1. TiAl$_{3}$ (101)/KN$_{3}$ (100) stack: ML-r²SCAN+rVV10 with HSE06 band edges (remark: this method failed a lab check) Φ$_{Bn}$ 1.9 eV
2. CsTi$_{24}$O$_{6}$N$_{21}$ in #12: ML-r²SCAN bulk modulus K 128 GPa
3. Be2Fe on diamond(111): ML-r²SCAN energy per unit interface area 3.5 J/m²
4. Cd$_{2}$GeAs$_{4}$ (001) on top of CuCl (110): ML-r²SCAN+rVV10 (remark: this method failed a lab check) work of separation 0.5 J/m²
5. BaEuYMn$_{4}$O$_{8}$ in #38, V$_{\mathrm{O}}$ (q = 0), O-rich: ML-r²SCAN ΔE$_{f}$ 4.4 eV
6. BaMgTe$_{2}$ in #62, Rh$_{\mathrm{Mg}}$, Δμ at the growth limit of lowest defect ΔH$_{f}$: ML-r²SCAN+rVV10 with HSE06 band edges (remark: further charges may be stable) defect formation energy with E$_{F}$ halfway between the VBM and CBM 1.1 eV
7. Rh2PSn3 in Pcca, (120) surface: ML-r²SCAN electron work function 4.5 eV
8. Cs$_{4}$K$_{4}$ZnCdSb$_{2}$As$_{2}$ (10-11) in #166: ML-r²SCAN+rVV10 ionization potential (IP) 2.2 eV
9. a-Al–As (26 at.% Al and 74 at.% As): ML-r²SCAN+D3 (remark: a learned potential made the glass) energy of formation -0.6 eV per atom
10. a-Ca$_{0.53}$Si$_{0.32}$Zn$_{0.15}$O$_{x}$: ML-r²SCAN+rVV10 (remark: a learned potential made the glass) formation energy E$_{f}$ -3.0 eV per atom
11. ZrSi$_{3}$O$_{8}$ (10-10) in #154: ML-r²SCAN ionization potential (IP) 7.8 eV
12. GdBi2O4Br in P4/mmm, (114) surface, from the bulk band edges: ML-r²SCAN ionization potential (IP) 5.9 eV